Estimated by a model fitted to DFT

According to surrogate r²SCAN+rVV10, Fm-3m HgF2(111) on Fddd Ag2SeO4(001) has a work of separation of 0.71 J/m².

At the surrogate r²SCAN+rVV10 level, hexagonal HfB$_2$(0001)/C15 YRh$_2$(100) shows a work of separation of 4.72 J/m².

At the surrogate r²SCAN+rVV10 level, tetragonal Sn(110)/C15 NdMg$_2$(111) shows a work of separation of 2.14 J/m².

At the surrogate r²SCAN+rVV10 level, CuPd(110) on TiSi-ended Ti5Si3(10−11) (Mn5Si3 structure) (remark: this method has passed no lab check, and failed one on pairs that react) shows a work of separation of 3.78 J/m².

According to surrogate r²SCAN+rVV10, cubic ThN(100)/hexagonal Ru(0001) has a work of separation of 2.96 J/m².

At the surrogate r²SCAN+rVV10 level, Cd(0001)/Mo$_2$C(111) (remark: this method has passed no lab check, and failed one on pairs that react) shows a work of separation of 2.21 J/m².

At the surrogate r²SCAN+rVV10 level, rhombohedral CuAlO$_2$(01$\bar{1}$2)/perovskite KMgH$_3$(110) shows a work of separation of 0.78 J/m².

At the surrogate r²SCAN+rVV10 level, ferroelectric orthorhombic HfO$_2$(210)/ferroelectric orthorhombic ZrO$_2$(210) shows a work of separation of 2.26 J/m².